Machine-learning estimates, not calculations

cubic NaBr(100) grown on cubic CdTe(100) / ML-r²SCAN+rVV10 / W$_{sep}$: 0.22 J/m^2
Sc(0001)/K2NiF4-type Sr$_{2}$TiO$_{4}$(001) stack / ML-r²SCAN+rVV10 (remark: this method failed a lab check: a work of adhesion's change between two substrates) / W$_{sep}$: 1.75 J/m^2